Q: What does ML-r2SCAN meta-GGA give for orthorhombic Mg-Mn-Zn compound MgMnZn6 (Pmm2)?
A: The L* value is 85.2.

Task: estimate the ML-r2SCAN meta-GGA result for rhombohedral barium cobalt gold nitride Ba6Co2Au2N3 (R32).
Answer: L* value 65.4

Task: estimate the ML-r2SCAN meta-GGA result for monoclinic Mg-Ru-Cu compound Mg8RuCu2 (C2/m).
Answer: L* value 85.1

Q: What does ML-r2SCAN meta-GGA give for TaGaAu2 (I4/mmm)?
A: The L* value is 79.9.

Q: What does ML-r2SCAN+rVV10 give for tetragonal NbIr2Te2Se (P4/nmm)?
A: The L* value is 71.5.

Q: What does ML-r2SCAN meta-GGA give for monoclinic Ta-Pd-In compound Ta4Pd10In21 (C2/m)?
A: The L* value is 80.8.

Q: What does ML-r2SCAN meta-GGA give for hexagonal Sc-Mg-Co compound ScMgCo (P6_3/mmc)?
A: The L* value is 80.6.

Task: estimate the ML-r2SCAN meta-GGA result for orthorhombic La-Fe-Zr compound La2Fe2Zr (Immm).
Answer: L* value 81.3

Task: estimate the ML-r2SCAN meta-GGA result for cubic ordered Ba0.75Ca0.25 (Pm-3m).
Answer: L* value 82.8

Q: What does ML-r2SCAN meta-GGA give for tetragonal Zr2NiGeSi3 (P-42m)?
A: The L* value is 77.6.

Q: What does ML-r2SCAN meta-GGA give for tetragonal W-Mn-Pd compound WMnPd2 (P4/mmm)?
A: The L* value is 81.7.

Task: estimate the ML-r2SCAN+rVV10 result for orthorhombic scandium silver antimonide Sc2Ag3Sb3 (Imm2).
Answer: L* value 76.6